A missing sulfur atom in silver indium sulfide (AgInS2) [I-42d, tetragonal] was studied in ML-DD-RSH-CAM (remark: further charges may be stable), where its transition level below conduction band (0/-1) equals 0.01 eV.

An oxygen atom occupying a sulfur lattice site in cesium nickel sulfide (Cs2Ni3S4) [P6_3/mmc, hexagonal] was studied in ML-HSE06 (remark: further charges may be stable), where its transition level below conduction band (0/-1) equals 0.11 eV.